La₂Ti₂SiO₉ in C2/m, #12 was studied in ML-DFT-r2SCAN, where its vibrational free energy (600 K) equals -37 meV/atom.
TbPO₄ in C2/c, #15 (T = 300 K) was studied in ML-DFT-r2SCAN, where its median free path (heat carriers) equals 37 nm.